Provenance: each value below was estimated by a machine-learned model emulating the named method, and none was calculated or measured. Some random noise has been added.

For Cu(001) deposited over carbon impurities at 4.7e14 cm⁻² on Fe2P-type Pd2Si(11-21) (remark: not checked against measurements), the estimated r²SCAN interfacial work of separation (both surfaces relaxed, impurity retained by the one that binds it more strongly) is 2.23 J/m2.
The short answer is that the estimated r²SCAN+rVV10 work of adhesion (energy per area to part the interface into relaxed surfaces, leaving the impurity where the energy is lower) for a layer of In(101) on a substrate of C-terminated ζ-Fe2N-type W2C(110) with an amount of nitrogen equivalent to 1.22 ML sandwiched between them (remark: this method has passed no lab check, and failed one on pairs that react) is about 1.05 J/m2.
Q: What is the estimated r²SCAN relaxed film-substrate work of separation for Zn(0001) on TiO2(110) (rutile type) with 1.0e15 nitrogen atoms per square centimetre where the two meet (remark: not checked against measurements)? A: 0.2 J/m2.
Estimated relaxed separation work for rhombohedral perovskite-type LaAlO3(10-10) covered first with 11.4 atoms/nm² of silicon and then with Rh(001) (remark: not checked against measurements) (estimated r²SCAN): about 1.21 J/m2.
If you need the relaxed separation energy per unit area for the Rh(001)-on-A-type sesquioxide-type La2O3(0001) interface carrying 8.4 atoms of hydrogen per square nanometre (remark: this method failed a lab check: a work of adhesion's change between two substrates), estimated r²SCAN+rVV10 gives 1.2 J/m2.
System: the Pb(001)/FeSi-type RhSi(110) boundary decorated with 1/2 ML of manganese (remark: this method has passed no lab check, and failed one on pairs that react); functional: estimated r²SCAN+rVV10; relaxed separation work (lower of the values for leaving the impurity on the film or on the substrate): 1.7 J/m2.
The estimated r²SCAN+rVV10 result for the work of separation (relaxed, with the impurity staying on whichever surface gives the lower energy) of Sn(100) on lithiophosphate-type Li3PO4(110) with carbon at a dose of 1.1e15 cm^-2 where the two meet (remark: this method failed a lab check: a work of adhesion's change between two substrates) is 0.49 J/m2.
Applied to Al(111) on C49-type HfSi2(101) with 5.3 atoms/nm² of boron where the two meet (remark: this method has passed no lab check, and failed one on pairs that react), estimated r²SCAN+rVV10 gives the relaxed work of adhesion as about 2.4 J/m2.
What does estimated r²SCAN give for the relaxed adhesion energy (work per area to split the interface, minimized over which surface keeps the impurity) of the interface between Mo(110) and orthorhombic perovskite-type LaScO3(010) containing nitrogen at a coverage of 1 ML (remark: not checked against measurements)? about 0.6 J/m2.
The estimated r²SCAN+rVV10 number for the work of separation (relaxed, with the impurity staying on whichever surface gives the lower energy) of In(101)/fluorite-type BaF2(111) with 6.1 atoms of aluminum per square nanometre between film and substrate (remark: this method failed a lab check: a work of adhesion's change between two substrates) is 0.44 J/m2.
For In(101) on Al-terminated 211 MAX-type Ta2AlC(0001) with chromium at a dose of 7.2e14 cm^-2 between them (remark: not checked against measurements), the work of adhesion (energy per area to part the interface into relaxed surfaces, leaving the impurity where the energy is lower) expected from estimated r²SCAN is about 2.2 J/m2.
